ML-DFT (r2SCAN) gives Nb3PoB (Cmcm) a cohesive energy of 5.91 eV/atom.
ML-DFT (r2SCAN) predicts that orthorhombic Ba3Ca2PuPaO11 (C222_1) has a cohesive energy of 6.08 eV/atom.
ML-DFT (r2SCAN) predicts that rhombohedral SrGa2Cu3Pt6F9 (R-3m) has a cohesive energy of 4.51 eV/atom.
ML-r2SCAN+rVV10 gives triclinic C4H6LiN3O6 (P-1) a cohesive energy of 4.66 eV/atom.
ML-DFT (r2SCAN) predicts that trigonal actinium indium gallium oxide Ac3InGa5O14 (P321) has a cohesive energy of 5.49 eV/atom.
ML-DFT (r2SCAN) predicts that monoclinic InSnGeF11 (Pc) has a cohesive energy of 4.11 eV/atom.
ML-DFT (r2SCAN) predicts that orthorhombic CuIrPdPtRh (Immm) has a cohesive energy of 5.28 eV/atom.
ML-r2SCAN+rVV10 predicts that orthorhombic intermetallic ZnPb5 (Cmmm) has a cohesive energy of 2.66 eV/atom.